Read every value below as a machine-learned estimate of what the stated method would give, not as a calculation or measurement. Some random noise has been added.

In the surrogate HSE06 hybrid DFT description of the Ga–F complex (Ga_Ge–F_i) in α-Ge, the binding energy for neutral defects (energy released on pairing) is 0.6 eV.
Surrogate HSE06 hybrid DFT | a complex of one vacancy and two Sb and one Sn on adjoining lattice sites in germanium | overall cluster binding energy (all species neutral, positive when more stable than the fully separated parts) | about 3.7 eV
According to surrogate HSE06 hybrid DFT, the capture energy (drop in energy on adding one neutral interstitial to the neutral cluster) for copper at an interstitial site attached to a monovacancy with one B substituted in its first shell in germanium equals 3.58 eV.
Note that the surrogate HSE06 hybrid DFT pair binding energy for neutral defects (positive means attraction) for interstitial O next to interstitial Pd in diamond-cubic Ge (Fd-3m) is 0.33 eV.
In surrogate HSE06 hybrid DFT, the pair binding energy for neutral defects (> 0 is attractive) associated with the Sb–Ca complex (Sb_{Ge}–Ca_{Si}) in zinc blende SiGe (modeled as an ordered alloy) is 1.4 eV.
Checked the surrogate HSE06 hybrid DFT total binding energy for the vacancy-dopant cluster InAsV in diamond-cubic Ge (Fd-3m) (remark: all defects neutral) and got 2.6 eV.
The surrogate HSE06 hybrid DFT functional places the binding energy (positive = bound) for neutral defects for a Fe–Sc defect pair (Fe_Si–Sc_Si) in zinc-blende SiGe (F-43m, cubic, chemically ordered alloy) at 0.5 eV.
The surrogate HSE06 hybrid DFT prediction for the total complex binding energy (summed formation energies of the neutral constituents minus that of the neutral cluster) of a complex of one vacancy and one N and one S on adjoining lattice sites in α-germanium is about 3.9 eV.
Surrogate HSE06 hybrid DFT puts the binding energy (positive if they attract) (between neutral defects) for a pair made of Sr on a lattice site and Cr on a lattice site in diamond-cubic germanium at 2.0 eV.
Within surrogate HSE06 hybrid DFT, the pair binding energy (positive means attraction) for neutral defects for the B_i-Ta_i associate in silicon (Si) comes to about 2.2 eV.
Result for interstitial Cl next to interstitial Hf in diamond-cubic Ge (Fd-3m), surrogate HSE06 hybrid DFT level, pairing energy for neutral defects (positive if bound): about 0.70 eV.
Density functional theory with surrogate HSE06 hybrid DFT puts the pair binding energy (neutral defects, positive means attraction) for the cobalt–nitrogen complex (Co$_{Ge}$–N$_{Si}$) in zincblende Si$_{0.5}$Ge$_{0.5}$ (ordered mixed crystal) at 1.8 eV.
